Values estimated by a neural network for materials that may not exist (not first-principles results).

The (N_P + P_N) defect complex in chalcopyrite-type CuPN₂ (charge: 0) was studied in ML-r²SCAN, where its defect formation energy E_form of a closely spaced antisite pair equals 7.72 eV.
Na in an interstitial position in GeS₂ [Fdd2] was studied in an ML model of the study of a defect (r²SCAN, against HSE06's band edges, with one trapped carrier's self-interaction removed) (remark: further charges may be stable), where its defect formation energy for a midgap Fermi level, minimized over the allowed atomic chemical potentials equals 0.31 eV.
Within ML-r²SCAN, Ga₅Ir₃Ca₂ [Ibam] is found to have a plasma frequency of 2.58 eV.
the C₁₅H₁₄F₂O₃S(131̄) surface [P1̄] was studied in ML-r²SCAN+rVV10, where its surface energy per unit area equals 0.10 J m⁻².